Machine-learning estimates, not calculations

According to ML-r2SCAN+rVV10, a cubic Co2MnSi(111)/hexagonal Zr3Al3C5(0001) junction has a work per unit area to separate the interface into two free surfaces of 3.39 J/m2.
At the ML-r2SCAN+rVV10 level, a C15 PrPt2(100)/tetragonal SnF4(001) junction (remark: this method failed a lab check: work of separation) shows a work per unit area to separate the interface into two free surfaces of 2.64 J/m2.
According to ML-r2SCAN+rVV10, a hexagonal MgTe(10-10)/orthorhombic InI(010) junction has a work per unit area to separate the interface into two free surfaces of 0.34 J/m2.
According to ML-r2SCAN+rVV10, a monoclinic MoO2(10-1)/rhombohedral ZnGeO3(0001) junction (remark: this method failed a lab check: work of separation) has a work per unit area to separate the interface into two free surfaces of 0.61 J/m2.
At the ML-r2SCAN+rVV10 level, an orthorhombic LaInO3(001)/orthorhombic CaCl2(010) junction shows a work per unit area to separate the interface into two free surfaces of 1.18 J/m2.
According to ML-r2SCAN+rVV10, Ce(001) on TiO2(101) (anatase structure) (remark: this method failed a lab check: a work of adhesion's change between two substrates) has a reversible work per unit area to separate the interface into two free surfaces of 2.36 J/m2.
At the ML-r2SCAN+rVV10 level, a rhombohedral Y2C(0001)/cubic YZn(100) junction shows a work per unit area to separate the interface into two free surfaces of 2.28 J/m2.
According to ML-r2SCAN+rVV10, a body-centered cubic Nb(100)/cubic CaS(100) junction (remark: this method failed a lab check: work of separation) has a work per unit area to separate the interface into two free surfaces of 1.17 J/m2.
According to ML-r2SCAN+rVV10, Cmcm TaB(010) on R-3m Th3N4(0001) (remark: this method failed a lab check: work of separation) has a work per unit area to separate the interface into two free surfaces of 3.52 J/m2.
At the ML-r2SCAN+rVV10 level, a cubic TmAu(110)/hexagonal NiAs(10-11) junction shows a work per unit area to separate the interface into two free surfaces of 2.8 J/m2.
According to ML-r2SCAN+rVV10, a cubic SrCl2(111)/monoclinic In2Ge2O7(110) junction has a work per unit area to separate the interface into two free surfaces of 0.51 J/m2.
According to ML-r2SCAN+rVV10, a D03-ordered Fe3Al(100)/tetragonal Pd4Se(110) junction has a work per unit area to separate the interface into two free surfaces of 4.17 J/m2.
According to ML-r2SCAN+rVV10, an orthorhombic TlF3(101)/cubic Si(111) junction has a work per unit area to separate the interface into two free surfaces of 3.63 J/m2.
According to ML-r2SCAN+rVV10, Al-ended Ti3AlC2(0001) (312 MAX structure) covered by TiAl(101) (remark: this method has passed no lab check, and failed one on pairs that react) has a reversible work per unit area to separate the interface into two free surfaces of 3.16 J/m2.
According to ML-r2SCAN+rVV10, an orthorhombic Ru5Si3(100)/orthorhombic CaCl2(010) junction (remark: this method failed a lab check: work of separation) has a work per unit area to separate the interface into two free surfaces of 0.78 J/m2.
According to ML-r2SCAN+rVV10, P63/mmc AuSn(0001) on R-3 ZnTiO3(0001) (remark: this method failed a lab check: work of separation) has a work per unit area to separate the interface into two free surfaces of 0.71 J/m2.